Output of a DFT surrogate for possibly hypothetical materials

Task: estimate the ML-DFT-HSE06 result for Eu4MgHf3O12 [P-1].
Answer: predicted bandgap energy 0.09 eV